Machine-learning estimates, not calculations

Ni3C(01-12)/Mo5Ge3(110) interface / ML-predicted r2SCAN+rVV10 / work per unit area to separate the interface into two free surfaces 4.17 J m⁻²
Ti2C(111)/TaN(10-10) (P-62m) interface / ML-predicted r2SCAN+rVV10 / work per unit area to separate the interface into two free surfaces 6.28 J m⁻²
monoclinic MoTe2(001)/TiSi(001) interface / ML-predicted r2SCAN+rVV10 / work per unit area to separate the interface into two free surfaces 1.27 J m⁻²
Nb4AlC3(0001)/GaSb(110) interface / ML-predicted r2SCAN+rVV10 (remark: this method failed a lab check: work of separation) / work per unit area to separate the interface into two free surfaces 2.52 J m⁻²